Estimates, from a fitted model

For each compound: ML-estimated bulk modulus [GPa]; ML-estimated formation enthalpy [eV/at.]; ML-estimated melting temperature T_m [kelvins]
Ba4Sn3Br2O15 is 65 -1.93 1400
KCa3FeGe2O5 is 74 -2.22 1400
Zn2Mo3N is 226 -0.22 1600
Ni2Mo3C0.2N0.8 is 341 -0.22 1800
SrPd12B6 is 170 -0.37 1500
Sr3MnNb2O9 is 144 -3.09 2000
K0.8Na1.2MgC2O6 is 59 -2.14 1100
KCd3F7 is 66 -2.53 1200
Sc0.44Ti0.56Al3 is 94 -0.44 1700
FeNi7 (space group Fm-3m) is 186 -0.08 1700
Au0.8Os0.2 is 192 0.26 1300
As0.02P0.98 is 24.8 -0.02 840
NaZr2N3 is 135 -1.58 2200
Mn0.98Fe0.01Sn0.97Sc0.04B1.95Al0.05O6 is 155 -2.38 1500
Hg24Si136 is 93 0.06 1100
EuMg2ICl10 is 17.4 -1.66 620
Mn2GaO is 100 -1.00 1300
Li4LaSi is 31.8 -0.29 980
Zr4Tl2O9 (space group C2/m) is 95 -3.11 1800
Ba3Na2Ge7P12 is 44.6 -0.49 1200
Ge5B2P is 98 -0.06 1100
DyCuO3 (space group Pnma) is 154 -2.33 1700
ScInAg (space group P-62m) is 85 -0.44 1300
Hf3SiO8 is 238 -3.67 2300